## Mn2Sn [P31m]
ML-DFT-PBEsol results
bulk modulus: 127 GPa

## tetragonal Cs2MnGaO4(OH)4 [I-4, No. 82]
ML-r2SCAN+rVV10 results
bulk modulus: 24.1 GPa

## orthorhombic Ti6Co5Ga [Immm, No. 71]
ML-DFT (r2SCAN) results
bulk modulus: 155 GPa

## rhombohedral CaGa2Sb2 [R-3m, No. 166]
ML-r2SCAN+rVV10 results
bulk modulus: 49.3 GPa